Predictions of a model fitted to DFT (not calculations)

When amorphous As44Ge13S20Se23 is calculated with ML-r2SCAN+D3 (remark: a learned potential made the glass), the formation energy is -0.05 eV/atom.
When non-crystalline As34Te30Ge19Se10Si7 is calculated with ML-r2SCAN+D3 (remark: a learned potential made the glass), the formation energy is 0.04 eV/atom.
When non-crystalline Ge0.71Al0.29O1.42N0.29 is calculated with ML-r2SCAN (remark: a learned potential made the glass), the formation energy is -2.07 eV/atom.
We ran ML-r2SCAN on amorphous As oxynitride with 21% N (remark: a learned potential made the glass) and found that its formation energy is -1.45 eV/atom.
When amorphous As42Ga4Sb54 is calculated with ML-r2SCAN+D3 (remark: a learned potential made the glass), the formation energy is -0.02 eV/atom.
When non-crystalline MgO-Y2O3-SiO2 (molar ratio 69.6:24.2:6.2) is calculated with ML-r2SCAN (remark: a learned potential made the glass), the formation energy is -3.16 eV/atom.
When amorphous Si6Te94 is calculated with ML-r2SCAN+D3 (remark: a learned potential made the glass), the formation energy is 0.10 eV/atom.
When non-crystalline SiO2-La2O3-MgO (molar ratio 79.3:14.9:5.7) is calculated with ML-r2SCAN (remark: a learned potential made the glass), the formation energy is -3.14 eV/atom.
We ran ML-r2SCAN on amorphous Si74Al17Y9 oxynitride with 36% N (remark: a learned potential made the glass) and found that its formation energy is -2.27 eV/atom.
We ran ML-r2SCAN+D3 on non-crystalline S53Ge30Ga17 (remark: a learned potential made the glass) and found that its formation energy is -0.36 eV/atom.
When non-crystalline Al0.51Si0.49O0.98N0.51 is calculated with ML-r2SCAN (remark: a learned potential made the glass), the formation energy is -2.31 eV/atom.
We ran ML-r2SCAN on non-crystalline Al2O3-Y2O3-SiO2-Sc2O3 (molar ratio 60.9:13.6:18.2:7.3) (remark: a learned potential made the glass) and found that its formation energy is -3.26 eV/atom.
We ran ML-r2SCAN on a-SiTaScON (30.5 at.% Si, 2.1 at.% Ta, 1.7 at.% Sc, 59.8 at.% O and 5.9 at.% N) (remark: a learned potential made the glass) and found that its formation energy is -2.74 eV/atom.
We ran ML-r2SCAN+D3 on non-crystalline S56Ga23Ge21 (remark: a learned potential made the glass) and found that its formation energy is -0.46 eV/atom.
We ran ML-r2SCAN on amorphous Ga90Mg10 oxynitride with 32% N (remark: a learned potential made the glass) and found that its formation energy is -1.76 eV/atom.
We ran ML-r2SCAN on non-crystalline Ga0.55Mg0.36La0.09O0.74N0.38 (remark: a learned potential made the glass) and found that its formation energy is -1.94 eV/atom.
When non-crystalline SrO-Al2O3-SiO2 (molar ratio 49.7:21.2:29.1) is calculated with ML-r2SCAN (remark: a learned potential made the glass), the formation energy is -3.18 eV/atom.
We ran ML-r2SCAN on non-crystalline Ti0.48Si0.47Mg0.05O1.35N0.4 (remark: a learned potential made the glass) and found that its formation energy is -2.47 eV/atom.
We ran ML-r2SCAN+D3 on amorphous As20Sb16Se60Te4 (remark: a learned potential made the glass) and found that its formation energy is -0.06 eV/atom.
When amorphous As43Al32Sr25 oxide is calculated with ML-r2SCAN (remark: a learned potential made the glass), the formation energy is -2.67 eV/atom.
When non-crystalline Si54S46 is calculated with ML-r2SCAN+D3 (remark: a learned potential made the glass), the formation energy is -0.39 eV/atom.
When amorphous Si91La9 oxide is calculated with ML-r2SCAN (remark: a learned potential made the glass), the formation energy is -2.99 eV/atom.
When non-crystalline Se78Sb13Te9 is calculated with ML-r2SCAN+D3 (remark: a learned potential made the glass), the formation energy is 0.03 eV/atom.
We ran ML-r2SCAN on amorphous S44La33Ti23 oxide (remark: a learned potential made the glass) and found that its formation energy is -2.87 eV/atom.
We ran ML-r2SCAN on non-crystalline Al0.46Si0.46Sr0.08O1.34N0.24 (remark: a learned potential made the glass) and found that its formation energy is -2.73 eV/atom.
When amorphous Al45Si36Sc19 oxynitride with 40% N is calculated with ML-r2SCAN (remark: a learned potential made the glass), the formation energy is -2.36 eV/atom.
When amorphous Si76Mg24 oxynitride with 18% N is calculated with ML-r2SCAN (remark: a learned potential made the glass), the formation energy is -2.53 eV/atom.
We ran ML-r2SCAN+D3 on non-crystalline Se74Si16Ge10 (remark: a learned potential made the glass) and found that its formation energy is -0.23 eV/atom.
When non-crystalline Te73Ge19Ga8 is calculated with ML-r2SCAN+D3 (remark: a learned potential made the glass), the formation energy is 0.00 eV/atom.
When non-crystalline S71Te18As11 is calculated with ML-r2SCAN+D3 (remark: a learned potential made the glass), the formation energy is 0.06 eV/atom.
When non-crystalline Se64As20Sb16 is calculated with ML-r2SCAN+D3 (remark: a learned potential made the glass), the formation energy is -0.07 eV/atom.
We ran ML-r2SCAN on amorphous Al37Sc29Y25Si9 oxide (remark: a learned potential made the glass) and found that its formation energy is -3.43 eV/atom.